None of the values below was calculated or measured; each is a machine-learned estimate of what the named method would yield. Some random noise has been added.

If you need the work of separation after relaxation for the interface between Tl(0001) and B-ended CuAl2-type W2B(001) containing a sheet density of 8.1e14 F atoms per cm² (remark: this method has passed no lab check, and failed one on pairs that react), surrogate r2SCAN+rVV10 gives 0.7 J/m².
In this work, the segregation energy for an extra B atom between lattice sites at the Cu3Se2/Si(001) interface (remark: an idealized interface) at the surrogate r2SCAN level is about -2.8 eV.
Within the surrogate r2SCAN approximation, the solute segregation energy (energy with the dopant at its preferred interface site less that with it in the semiconductor) for Zr at an interstitial site placed at the YZn3 (relaxed from COD 2106397)-on-Si(110) interface (remark: an idealized interface) takes the value -2.13 eV.
Evaluating the pair binding energy for silicon with Cl at an interstitial site sitting right next to Mn at a site normally held by Si (remark: all defects neutral) with surrogate HSE06 gives about 0.5 eV.
In the surrogate HSE06 description of a vacancy decorated with two C on adjacent substitutional sites in Si (Fd-3m) (remark: all defects neutral), the total vacancy-dopant binding energy is 1.5 eV.
The entry for Pd occupying one Ge site paired with O at an interstitial site at nearest-neighbour distance in Ge (remark: all defects neutral) records the surrogate HSE06 defect-defect binding energy as about 0.2 eV.
Applied to the Al(001)/C49-type HfSi2(111) interface with 9.2e14 S atoms per square centimetre (remark: this method has passed no lab check, and failed one on pairs that react), surrogate r2SCAN+rVV10 gives the relaxed interfacial work of separation as 1.27 J/m².
For one Al atom in place of a host Ge atom and an extra C atom between lattice sites on neighbouring sites in germanium, the association energy (energy released on pairing, with all species neutral) expected from surrogate HSE06 is about 1.4 eV.
Our surrogate HSE06 estimate of the pair binding energy for one Fe atom in an interstitial position directly beside the Ag-on-Al substitution in AlN (P63mc) (remark: all defects neutral) is 4.53 eV.
For Co(0001) on ZrO2(101) (tetragonal zirconia structure) with 11.0 H atoms per square nanometre where the two meet (remark: this method failed a lab check: a work of adhesion's change between two substrates), the relaxed separation energy per unit area at the surrogate r2SCAN+rVV10 level of theory is about 0.7 J/m2.
The short answer is that the surrogate r2SCAN+rVV10 relaxed work of separation (cost per unit area of detaching the film, with the impurity on the more favourable face) for Os(0001) deposited over B at 13.5 atoms per nm² on TiSi2(010) (C54 structure) (remark: this method has passed no lab check, and failed one on pairs that react) is 4.4 J/m².
According to surrogate HSE06, the pair binding energy (neutral charge states, negative if unbound) for the nearest-neighbour configuration of interstitial Cl and a single Si atom replacing Se in ZnSe (F-43m) equals 2.3 eV.
Question: For an extra Li atom between lattice sites bound to the vacancy-dopant cluster Mg2V in germanium, what is the attachment energy (one extra neutral interstitial joining a neutral cluster, positive if bound) in surrogate HSE06? Answer: 1.4 eV.
For the pair binding energy (neutral charge states, negative if unbound) for the 1NN complex of a single Pt interstitial with Ca on the Zr sublattice in monoclinic ZrO2, the surrogate HSE06 value is 5.0 eV.
Question: For interstitial Cl where Zn meets SiGe(001) (remark: an idealized interface), what is the minimum segregation energy (interface minus semiconductor interior, at the most favourable site) in surrogate r2SCAN? Answer: about -3.7 eV.
